Q: What does ML-r2SCAN give for In2PdRu (P4/mmm, tetragonal)?
A: The reflectivity at 450 nm is 41.4 %.

Task: estimate the ML-r2SCAN result for Ag5S2Te2 (C2/m, monoclinic).
Answer: reflectivity at 450 nm 31.0 %

Task: estimate the ML-r2SCAN result for CaPdRu (Imma, orthorhombic).
Answer: reflectivity at 450 nm 58.1 %

Q: What does ML-r2SCAN give for BGa3Ge4S2V3 (P21/m, monoclinic)?
A: The reflectivity at 450 nm is 51.5 %.

Q: What does ML-r2SCAN give for C2PbSV4 (P3, trigonal)?
A: The reflectivity at 450 nm is 45.5 %.

Q: What does ML-r2SCAN give for GePd8 (I4/mmm, tetragonal)?
A: The reflectivity at 450 nm is 61.3 %.

Task: estimate the ML-r2SCAN result for IrNb4Sn5 (P4/mmm, tetragonal).
Answer: reflectivity at 450 nm 49.0 %

Task: estimate the ML-r2SCAN result for BaSr2V2 (P21/m).
Answer: reflectivity at 450 nm 50.3 %

Task: estimate the ML-r2SCAN result for LaRu2GeAs (I4mm).
Answer: reflectivity at 450 nm 41.9 %

Task: estimate the ML-r2SCAN+rVV10 result for CuAu2HoSe4 (I-4).
Answer: reflectivity at 450 nm 23.0 %

Task: estimate the ML-r2SCAN result for GaLa2Mg (Fm-3m, cubic).
Answer: reflectivity at 450 nm 61.1 %

Task: estimate the ML-r2SCAN result for Au2Zn5In (Pbam).
Answer: reflectivity at 450 nm 78.4 %